Machine-learning estimates, not calculations

1. α-quartz GeO₂, Br interstitial migration, charge state +3: ML-estimated HSE06 migration barrier 1.21 eV
2. gallium nitride (GaN), Cl at the N position adjacent to Ba at the Ga position: ML-predicted HSE06 association energy ((Ba_Ga-Cl_N)[+1] from Ba_Ga[-1] + Cl_N[+2], energy released on pairing) 1.36 eV